# Properties predicted by machine learning for known or invented materials

monolayer WS2 on Nb(100) / ML-r2SCAN+rVV10 / work of adhesion W$_{adh}$ for rigid separation: 2.01 J m⁻²
Sc-Mn-In compound ScMnIn (space group #189) / ML-r2SCAN / bulk modulus B: 72 GPa
palladium dioxide (space group #225) / ML-r2SCAN (remark: without LO-TO splitting) / highest Γ-point phonon frequency: 568 cm⁻¹
amorphous Si$_{0.84}$Bi$_{0.16}$ / an ML model of a learned potential / specific mass: 4.28 g/cm³